Estimates, from a fitted model

Columns: ML-estimated ε_∞; ML-estimated thermal conductivity [W/m·K]
EuWS4 | 6.7 2.0
PrBr2.25I0.75 | 4.46 0.59
Na0.3Cs0.7HoO2 (sodium cesium holmium oxide) | 3.53 1.6
S0.4O0.6 | 2.85 3.6
Cs2RbVO4 (cesium rubidium vanadium oxide) | 2.88 0.8
Fe2O8W3 (P6_3mc, No. 186) | 5.7 5.4
Sn2Se3 (tin selenide) | 11.6 1.3
Sr3Ti4O11 (strontium titanium oxide) | 5.2 5.3